Surrogate-model predictions

Im-3m Na(110) on P213 PtAl(110) was studied in surrogate r²SCAN+rVV10, where its W$_{sep}$ equals 1.67 J m⁻². Ru(0001)/RhSi(110) was studied in surrogate r²SCAN+rVV10 (remark: this method has passed no lab check, and failed one on pairs that react), where its W$_{sep}$ equals 4.09 J m⁻². Pm-3m YPd3(100) on R-3m NaYS2(10-14) was studied in surrogate r²SCAN+rVV10 (remark: this method failed a lab check: work of separation), where its W$_{sep}$ equals 1.57 J m⁻². Within surrogate r²SCAN+rVV10, a fcc Au(110)/tetragonal V$_{5}$Si$_{3}$(110) stack is found to have a W$_{sep}$ of 3.54 J m⁻². a hexagonal ZrB$_{2}$(11-20)/cubic ScB$_{12}$(110) stack was studied in surrogate r²SCAN+rVV10, where its W$_{sep}$ equals 4.47 J m⁻². a tetragonal W$_{2}$B(001)/tetragonal NbAs(001) stack was studied in surrogate r²SCAN+rVV10, where its W$_{sep}$ equals 5.18 J m⁻². AgMg(110)/V$_{2}$C(111) was studied in surrogate r²SCAN+rVV10 (remark: this method has passed no lab check, and failed one on pairs that react), where its W$_{sep}$ equals 2.35 J m⁻². a bcc Ta(100)/zircon-type TbAsO$_{4}$(110) stack was studied in surrogate r²SCAN+rVV10 (remark: this method failed a lab check: work of separation), where its W$_{sep}$ equals 2.35 J m⁻². Mo(110)/YPO$_{4}$(100) was studied in surrogate r²SCAN+rVV10 (remark: this method failed a lab check: a work of adhesion's change between two substrates), where its W$_{sep}$ equals 1.08 J m⁻². Within surrogate r²SCAN+rVV10, a WC-type ZrTe(10-10)/monoclinic Pd$_{7}$Se$_{2}$(001) stack is found to have a W$_{sep}$ of 1.45 J m⁻². a trigonal Sc$_{2}$C(10-10)/L21 Co$_{2}$FeAl(110) stack was studied in surrogate r²SCAN+rVV10, where its W$_{sep}$ equals 2.41 J m⁻². a fcc Au(100)/tetragonal Ti$_{4}$O$_{5}$(001) stack was studied in surrogate r²SCAN+rVV10, where its W$_{sep}$ equals 2.09 J m⁻². Within surrogate r²SCAN+rVV10, I4/mmm TiGa3(001) on P63/mmc TiSe(10-10) is found to have a W$_{sep}$ of 1.54 J m⁻². Pm-3m TmTl(100) on R-3c Ga2O3(0001) was studied in surrogate r²SCAN+rVV10 (remark: this method failed a lab check: work of separation), where its W$_{sep}$ equals 3.25 J m⁻². a cubic LaPt$_{2}$(110)/tetragonal CuBSe$_{2}$(101) stack was studied in surrogate r²SCAN+rVV10 (remark: this method failed a lab check: work of separation), where its W$_{sep}$ equals 1.94 J m⁻². Within surrogate r²SCAN+rVV10, an orthorhombic Cr$_{3}$C$_{2}$(001)/cubic FeNi$_{3}$(110) stack is found to have a W$_{sep}$ of 5 J m⁻². a hexagonal Be(0001)/hexagonal WS$_{2}$(0001) stack was studied in surrogate r²SCAN+rVV10 (remark: this method failed a lab check: work of separation), where its W$_{sep}$ equals 0.25 J m⁻². CuPd(110)/Nb$_{2}$C(01−11) was studied in surrogate r²SCAN+rVV10 (remark: this method has passed no lab check, and failed one on pairs that react), where its W$_{sep}$ equals 3.6 J m⁻². Within surrogate r²SCAN+rVV10, a monoclinic Nb$_{6}$C$_{5}$(11-1)/bcc Mo(110) stack is found to have a W$_{sep}$ of 4.12 J m⁻². a rock-salt LuN(100)/tetragonal Sr$_{3}$Ti$_{2}$O$_{7}$(001) stack was studied in surrogate r²SCAN+rVV10, where its W$_{sep}$ equals 0.83 J m⁻². Within surrogate r²SCAN+rVV10, a fcc Al(100)/trigonal SrGeTeO$_{6}$(11-22) stack (remark: this method failed a lab check: work of separation) is found to have a W$_{sep}$ of 1.91 J m⁻². Within surrogate r²SCAN+rVV10, an A15 Nb$_{3}$Au(110)/rhombohedral RbTbSe$_{2}$(0001) stack (remark: this method failed a lab check: work of separation) is found to have a W$_{sep}$ of 0.6 J m⁻². Within surrogate r²SCAN+rVV10, Na(110)/KCl(001) (remark: this method failed a lab check: a work of adhesion's change between two substrates) is found to have a W$_{sep}$ of 0.17 J m⁻². a cubic LaRh$_{2}$(111)/bcc Ta(111) stack was studied in surrogate r²SCAN+rVV10, where its W$_{sep}$ equals 3.82 J m⁻². a cubic SrHg(110)/tetragonal Pd$_{4}$S(100) stack was studied in surrogate r²SCAN+rVV10, where its W$_{sep}$ equals 2.7 J m⁻². an orthorhombic Zn$_{2}$SnO$_{4}$(010) [spinel (110)]/cubic SnF$_{3}$(110) stack was studied in surrogate r²SCAN+rVV10, where its W$_{sep}$ equals 1.68 J m⁻². P4/mmm CoPt(100) on I4/mmm KrF2(101) was studied in surrogate r²SCAN+rVV10 (remark: this method failed a lab check: work of separation), where its W$_{sep}$ equals 3.81 J m⁻². P63/mmc Os(10-11) on P4/mmm NbRu(101) was studied in surrogate r²SCAN+rVV10, where its W$_{sep}$ equals 6.47 J m⁻². Within surrogate r²SCAN+rVV10, a monoclinic InTaO$_{4}$(010)/HfO$_{2}$(001) (Pbca) stack is found to have a W$_{sep}$ of 2.64 J m⁻². a cubic TiC(100)/scheelite-type ZrGeO$_{4}$(001) stack was studied in surrogate r²SCAN+rVV10 (remark: this method failed a lab check: work of separation), where its W$_{sep}$ equals 1.02 J m⁻². Within surrogate r²SCAN+rVV10, a tetragonal Ti$_{5}$Te$_{4}$(100)/AlB2-type ThNi$_{2}$(10-10) stack is found to have a W$_{sep}$ of 2.05 J m⁻². Within surrogate r²SCAN+rVV10, an orthorhombic antiperovskite Ba$_{3}$GeO(010)/c-BN(100) stack is found to have a W$_{sep}$ of 1.89 J m⁻².